* Ti2Ga3 on Si(111): ML-r²SCAN interface energy 0.77 J/m²
* Rh2Si on cadmium selenide (000-1): ML-r²SCAN interface energy 1.18 J/m²
* MgPd on β-Ga2O3(001): ML-r²SCAN interface energy -1.02 J/m²
* copper monotelluride on cadmium sulfide (000-1): ML-r²SCAN interface energy 0.37 J/m²
* TaTe2 on Ge(001): ML-r²SCAN interface energy 0.79 J/m²
* TaRu on AlGaN2(10-10): ML-r²SCAN interface energy 1.02 J/m²
* vanadium nitride on zinc sulfide (001): ML-r²SCAN interface energy 0.67 J/m²
* hafnium trialuminide on cadmium sulfide (000-1): ML-r²SCAN interface energy 0.24 J/m²
* MgGa2 on diamond(111): ML-r²SCAN interface energy 3.09 J/m²
* titanium monoselenide on Cd2SeTe(110): ML-r²SCAN interface energy 0.49 J/m²
* ZrN on Si(110), with segregated Cl: ML-r²SCAN interface energy 1.18 J/m²
* barium on aluminum phosphide (110): ML-r²SCAN interface energy -1.02 J/m²